Surrogate-model predictions

When the O_i defect as a nearest neighbour of one N atom in an interstitial position in diamond-cubic Ge [Fd-3m] is calculated with ML-HSE06 (remark: shallow levels aren't counted), the ε(0/-1) − E_V is 0.62 eV.
We ran ML-HSE06 on the Ti_Si-C_i pair in 4H-SiC [P63mc] and found that its charge-neutral pair binding energy is 1.17 eV.
When Na at an interstitial site immediately neighbouring Mg substituting for Si in α-quartz SiO2 is calculated with surrogate HSE06 (remark: shallow levels aren't counted), the position of the 0/-1 level above the VBM is 2.1 eV.
When one Mg atom in place of a host Zn atom directly beside the N_i defect in B4 ZnO is calculated with surrogate HSE06, the pair binding energy at total charge +1 is 0.17 eV.
When a nearest-neighbor pair of a Li interstitial and interstitial H in 2H-WSe2 is calculated with surrogate HSE06 (remark: shallow levels aren't counted), the E(+2/+1) − E_VBM is 0.81 eV.
When a single P atom replacing O next to the O monovacancy in baddeleyite-type HfO2 is calculated with estimated HSE06 (remark: shallow levels aren't counted), the distance of the -2/-3 level below the conduction band is 0.02 eV.
We ran ML-r2SCAN on As_int in the -1 charge state in zinc-blende ZnS and found that its migration barrier is 0.81 eV.
We ran ML-predicted HSE06 on yttrium at a zirconium site paired with a missing zirconium atom in monoclinic ZrO2 (remark: shallow levels aren't counted) and found that its transition level above valence band (-1/-3) is 2.14 eV.
When Br substituting for As paired with an extra, interstitial As atom in B3 AlAs is calculated with estimated HSE06 (remark: shallow levels aren't counted), the E(+1/0) − E_VBM is 1.7 eV.
We ran surrogate HSE06 on the La_Si-Co_i pair in orthorhombic Si2N2O (remark: shallow levels aren't counted) and found that its transition level above valence band (+2/+1) is 0.36 eV.
We ran surrogate HSE06 on the 1NN complex of substitutional Br on the Se site with the V_Se defect in cubic ZnSe and found that its charge-neutral pair binding energy is 0.23 eV.
We ran ML-estimated HSE06 on the Ga_Sr-C_i pair in tetragonal SrTiO3 and found that its binding energy of the 0 complex is 1.26 eV.